Output of a DFT surrogate for possibly hypothetical materials:

compound, method, remark, Young modulus [GPa]
amorphous Zr82La18 oxynitride with 40% N, ML-r²SCAN+rVV10, a learned potential made the glass, 129